Predictions of a model fitted to DFT for possibly hypothetical materials (not simulated directly)

| Compound | Symmetry | Functional | Magnon bandwidth [meV] |
|---|---|---|---|
| MgSi4NiO10 | P21/m | ML-r2SCAN+U | 1.25 |